{"compound": "Cu3Au(111) on O-ended PdCoO2(0001) (delafossite structure)", "method": "ML-r²SCAN+rVV10", "remark": "this method failed a lab check", "interfacial work of separation [J m-2]": 2.6}
{"compound": "HfFe4As2", "space_group": "P312", "method": "ML-r2SCAN meta-GGA", "K0 [GPa]": 134}
{"compound": "La3NdO3N2", "space_group": "Pnma", "system": "(100) surface, from the bulk band edges", "method": "ML-r2SCAN meta-GGA", "remark": "4f levels left out", "ionization energy [eV]": 3.3}
{"compound": "Ag2MnCr2Te6", "space_group": "#15", "method": "ML-r2SCAN meta-GGA", "remark": "without LO-TO splitting", "highest-frequency Γ mode without LO–TO splitting [cm^-1]": 215}
{"compound": "PdS2", "space_group": "#164", "method": "ML-G0W0 with spin-orbit coupling", "estimated energy gap [eV]": 0.4}
{"compound": "a-Si0.6Al0.2Ca0.16Zr0.04O1.74", "method": "ML-r²SCAN+rVV10", "remark": "a learned potential made the glass", "formation energy per atom [eV/atom]": -3.1}
{"compound": "MgAu8", "space_group": "#139", "method": "ML-r2SCAN meta-GGA", "free-carrier plasma frequency [eV]": 7.4}
{"compound": "C2H8Te6CuNZr", "space_group": "#14", "method": "ML-r²SCAN+rVV10", "effective mass of a hole (m*h) [m_e]": 1.0}
{"compound": "MnCuF6", "space_group": "#148", "method": "ML-r²SCAN+U", "remark": "without LO-TO splitting", "highest-frequency Γ mode without LO–TO splitting [cm^-1]": 605}
{"compound": "BS", "space_group": "R-3m", "system": "Cl on S's site", "method": "ML-HSE06 hybrid DFT", "remark": "further charges may be stable", "trap level Et − Ev (+/0) [eV]": 1.6}
{"compound": "CsAgPuS3", "space_group": "#63", "method": "ML-r²SCAN+rVV10", "electron effective mass [m_e]": 8}
{"compound": "InGaP (In content 50%)/In0.5625Ga0.4375As0.3125P0.6875, (110) orientation, at the in-plane lattice constant of Al0.9375Ga0.0625P", "method": "ML-HSE06 + spin-orbit coupling", "remark": "this method failed a lab check", "valence band discontinuity ΔEv (positive if higher in In0.5Ga0.5P) [eV]": -0.3}